Machine-learning estimates for possibly hypothetical materials:

crystal & symmetry & system & theory & remark & result \\
\hline
bilayer SnBi2S4 & - & - & ML-r2SCAN+rVV10 & this method failed a lab check & separation work 0.280 J/m2 \\
TlAgO$_5$Cr & C2/c & - & ML-r²SCAN & - & average electron effective mass 1.60 m_e \\
SnF$_4$ & I4/mmm & vanadium on the tin site & ML-r2SCAN+rVV10 with HSE06 band edges & further charges may be stable & (0/-) charge transition level above the VBM 4.88 eV \\
CuYTeS & P2$_1$/c & - & ML-r²SCAN & - & hole mass 0.48 m_e \\